Predictions of a model fitted to DFT (not first-principles results)

* NiDyB4 (I4/mmm): ML-r²SCAN αV/3 at room temperature 7 ppm/K
* NiAgBi2 (P-3m1): ML-r²SCAN ΔHf 0.0 eV per atom
* ScBaF5 (Cmcm): ML-r²SCAN hole effective mass 7 m₀
* YP2 (Cc): ML-r²SCAN bulk modulus K 83 GPa
* 2L-ThSe3: ML-r2SCAN+rVV10 (remark: this method failed a lab check) ideal work of separation 0.28 J m-2
* Sn2C13N22 (Cc): ML-HSE06 predicted band gap Eg 3.4 eV
* ScZr5NbN7 (R-3m): ML-PBEsol bulk modulus K 271 GPa
* CrCeOS2 (C2/m): ML-r²SCAN predicted band gap Eg 0.0 eV
* NaAsS2 (R-3), neutral sulfur-site vacancy (V(S)), S-rich conditions: ML-r²SCAN defect formation enthalpy ΔHf 1.4 eV
* amorphous Zr14.1Nb10.5Al4.8Ta2.6O68.1: ML-r2SCAN with HSE06's shift (remark: a learned potential made the glass; this method failed a lab check) predicted Tauc gap energy ET 4.4 eV
* MnRb3S3 (P21/c): ML-r2SCAN+rVV10 G-modulus 10 GPa
* ZnTcHf2 (Fm-3m): ML-r²SCAN predicted band gap Eg 0.0 eV